A fitted model's guesses for materials that may not exist

Q: What does ML-r²SCAN+rVV10 with HSE06 band edges give for P63mc ZnO(10-10) on P42/mnm GeO2(101)?
A: The Ev(film) - Ev(substrate) is 0.83 eV.

Q: What does ML-r²SCAN+rVV10 with HSE06 band edges give for the P-4m2 AlInP2 (100) [zincblende (110)]/Fd-3m Ge (100) heterointerface, fit 3?
A: The Ev(film) - Ev(substrate) is -1.19 eV.

Q: What does ML-r²SCAN+rVV10 with HSE06 band edges give for the Fd-3m MgAl2O4 (110)/P-3m1 MgBr2 (0001) heterointerface?
A: The Ev(film) - Ev(substrate) is 0.09 eV.

Q: What does ML-r²SCAN+rVV10 with HSE06 band edges give for the P21/c La2SiO5 (010)/I-42d CdSnAs2 (110) heterointerface?
A: The Ev(film) - Ev(substrate) is -2.93 eV.

Task: estimate the ML-r²SCAN+rVV10 with HSE06 band edges result for P63/mmc TlInS2(10-14) on P63/mmc WS2(0001).
Answer: Ev(film) - Ev(substrate) 0.37 eV

Q: What does ML-r²SCAN+rVV10 with HSE06 band edges give for P-3m1 MgO2H2(0001) on 4H SiC(11-20)?
A: The Ev(film) - Ev(substrate) is -2.60 eV.

Task: estimate the ML-r²SCAN+rVV10 with HSE06 band edges result for the Pbam PbZrO3 (011)/R-3 La4Ti3O12 (10-14) heterointerface.
Answer: Ev(film) - Ev(substrate) 0.69 eV

Task: estimate the ML-r²SCAN+rVV10 with HSE06 band edges result for Fm-3m SrCl2(110) on Fd-3m ZnAl2S4(100).
Answer: Ev(film) - Ev(substrate) -1.15 eV

Q: What does ML-r²SCAN+rVV10 with HSE06 band edges give for P63mc BeO(11-20) on P42/mnm RuIn3(101)?
A: The Ev(film) - Ev(substrate) is -4.73 eV.

Q: What does ML-r²SCAN+rVV10 with HSE06 band edges give for Fm-3m GeTe(111) on R-3m Bi2Te3(0001)?
A: The Ev(film) - Ev(substrate) is 1.10 eV.

Task: estimate the ML-r²SCAN+rVV10 with HSE06 band edges result for the Cmce BaB2Se6 (001)/P63/mmc CuAlO2 (10-10) heterointerface.
Answer: Ev(film) - Ev(substrate) 0.15 eV

Q: What does ML-r²SCAN+rVV10 with HSE06 band edges give for the Pnma PbCl2 (100)/F-43m GaP (100) heterointerface?
A: The Ev(film) - Ev(substrate) is -1.91 eV.